Machine-learning estimates, not calculations

Fd-3m HfW2(111) on P63/mmc V2AlC(0001) by ML-r2SCAN+rVV10 → work of separation 5.69 J/m²
VIr₃(100) on top of orthorhombic CaSnO₃(001) by ML-r2SCAN+rVV10 (remark: this method failed a lab check: work of separation) → work of separation 3.38 J/m²
BeSe(110) on top of MgSiN₂(010) by ML-r2SCAN+rVV10 → work of separation 0.87 J/m²
Pnma PdGe(101) on F-43m ScAuSn(110) by ML-r2SCAN+rVV10 (remark: this method failed a lab check: work of separation) → work of separation 2.22 J/m²
Ti₃Ge(110) on top of ferroelectric orthorhombic HfO₂(110) by ML-r2SCAN+rVV10 (remark: this method failed a lab check: work of separation) → work of separation 2.3 J/m²
SrF₂(111) on top of SrZn₂P₂(0001) by ML-r2SCAN+rVV10 → work of separation 0.91 J/m²
CoGa(110) on top of SrPd₂(110) by ML-r2SCAN+rVV10 → work of separation 2.64 J/m²
NaErS₂(0001) on top of SrO₂(001) by ML-r2SCAN+rVV10 → work of separation 0.4 J/m²
WS₂(0001) on top of SrCu₂O₂(101) by ML-r2SCAN+rVV10 → work of separation 0.49 J/m²
Nb₃Sn(110) on top of Bi₂SiO₅(100) by ML-r2SCAN+rVV10 (remark: this method failed a lab check: work of separation) → work of separation 3.81 J/m²
ZrAl₃(001) on top of MgPd(111) by ML-r2SCAN+rVV10 → work of separation 3.25 J/m²
cubic ZrO₂(110) on top of rhombohedral Al₂O₃(01-12) by ML-r2SCAN+rVV10 → work of separation 1.86 J/m²
Pa(110) on top of B₆As(01-12) by ML-r2SCAN+rVV10 (remark: this method failed a lab check: work of separation) → work of separation 3.7 J/m²
IrF₃(10-14) on top of PbSe(110) by ML-r2SCAN+rVV10 → work of separation 1.83 J/m²
Li₂S(110) on top of MgAl₂O₄(110) by ML-r2SCAN+rVV10 → work of separation 1.26 J/m²
NaInSe₂(11-20) on top of Li₂AgSb(110) by ML-r2SCAN+rVV10 → work of separation 0.82 J/m²